Surrogate-model predictions

compound, theory, W_sep [J m-2]
C15 MgCu2(100) deposited on tetragonal Ta2Si(101), ML-r2SCAN+rVV10, 3.19
monoclinic Cu2SiSe3(010) deposited on trigonal AgScSe2(10-10), ML-r2SCAN+rVV10, 0.45